According to ML-r²SCAN+rVV10, ML α-In$_{2}$Se$_{3}$ (tetrahedral In down) on an Ag (110) electrode has an unrelaxed work of separation W$_{sep}$ of 0.6 J m⁻².
According to ML-r2SCAN, the (0001) trigonal Zn$_{2}$CuPt$_{6}$Au surface [P-3m1, #164] has a surface energy per unit area of 0.9 J m⁻².
According to ML-r²SCAN+D3, AsSbPSeS glass (atomic ratio As:Sb:P:Se:S = 46:8:7:10:29) (remark: a learned potential made the glass) has an energy of formation (E$_{form}$) of 0.0 eV per atom.
At the ML-r²SCAN+rVV10 level, N:H glass (70 at.% N and 30 at.% H, mass density 1.506 g cm⁻³) (remark: a learned potential made the glass) shows a formation energy relative to the pure elements of -0.1 eV per atom.
At the ML-r2SCAN level, orthorhombic AcAuAlGa$_{2}$ [Imm2, #44] shows a plasma energy ħω_p of 4.5 eV.
At the ML-G0W0 with spin-orbit coupling level, monoclinic Na$_{2}$SrThS$_{4}$ [P2/m, #10] shows an estimated energy band gap of 4.0 eV.
At the ML-r2SCAN level, the Sc$_{5}$Si$_{3}$–AlSb (001) interface shows an interface energy of 0.3 J m⁻².
At the ML-r2SCAN level, GeBO glass (atomic ratio Ge:B:O = 35:53:12, mass density 2.719 g cm⁻³) (remark: a learned potential made the glass) shows a zero-frequency dielectric constant of 19.
According to ML-r²SCAN with HSE06's shift, Si–Nb–O–N glass (36.3 at.% Si, 3.2 at.% Nb, 20.6 at.% O and 40 at.% N) (remark: a learned potential made the glass; this method failed a lab check) has an estimated E$_{Tauc}$ of 3.5 eV.
At the ML-r²SCAN+rVV10 with HSE06 band edges level, L12 VRh$_{3}$ (100) on top of ferroelectric orthorhombic HfO$_{2}$ (100) (remark: this method failed a lab check) shows an E$_{c}$ − E$_{F}$ at the interface of 1.9 eV.
At the ML-r²SCAN+U level, trigonal NaCoPt$_{2}$O$_{6}$ [P-31m, #162] shows a B$_{0}$ of 77 GPa.
According to ML-r²SCAN with hybrid band edges, amorphous Sm2O3 on Ga2AsP (remark: a learned potential made the glass; this method failed a lab check; 4f levels left out) has a conduction band offset (Sm$_{2}$O$_{3}$ relative to Ga$_{2}$AsP) of 1.2 eV.
At the ML-r²SCAN+rVV10 level, Tl (0001) deposited on ZrC (110) (remark: this method failed a lab check) shows a work of separation of 2.0 J m⁻².
At the ML-r²SCAN+rVV10 level, orthorhombic AgBiOBr$_{2}$ [Cmcm, #63] shows a conduction-band effective mass of 0.4 m0.
At the ML-r²SCAN+rVV10 level, MgMn7O8 [P3m1] shows a total (electronic + ionic) dielectric constant of 9.
According to an ML model of a dielectric-dependent hybrid with spin–orbit coupling, a Ba$_{0.5}$Pb$_{0.5}$HfO$_{3}$/NaSbO$_{3}$ heterostructure (substrate: Ba$_{0.5}$Pb$_{0.5}$TiO$_{3}$(001)) (remark: this method failed a lab check) has a barrier height for holes going from Ba$_{0.5}$Pb$_{0.5}$HfO$_{3}$ to NaSbO$_{3}$ of 1.2 eV.
At the ML-r²SCAN+rVV10 with HSE06 band edges level, Fm-3m Ni(100) on F-43m GaAs(100), fit 2 (remark: this method failed a lab check) shows an E$_{c}$ − E$_{F}$ at the interface of 1.2 eV.
At the ML-r2SCAN level, the (120) surface of Rb4NaNb5O15 [Pmm2] shows a surface energy per unit area of 0.9 J m⁻².
At the ML-r²SCAN with HSE06 band edges level, the LaB$_{6}$–Si (100) interface, with interfacial P (remark: this method failed a lab check) shows an E$_{c}$ − E$_{F}$ at the interface of 0.4 eV.
At the ML-r²SCAN+U+rVV10 level, orthorhombic Mn$_{3}$SiTeF$_{11}$ [Fdd2, #43] shows a modulus of elasticity in shear of 17 GPa.
According to ML-HSE06, monoclinic Mg$_{2}$BiO$_{2}$(PO$_{4}$) [C2/c, #15] has an estimated energy band gap of 5.0 eV.
At the ML-HSE06 with spin–orbit coupling level, an Al$_{0.5625}$Ga$_{0.4375}$As/In$_{0.5}$Al$_{0.5}$P heterostructure (substrate: GaAs(001)) (remark: this method failed a lab check) shows a barrier height for electrons going from Al$_{0.5625}$Ga$_{0.4375}$As to In$_{0.5}$Al$_{0.5}$P of -0.2 eV.
At the ML-r2SCAN level, FrKO2 [Pmmm] shows an E$_{f}$ of -1.1 eV per atom.
According to ML-r2SCAN, the Rh$_{2}$Si–AlGaAs$_{2}$ (001) interface has an interface energy of 1.0 J m⁻².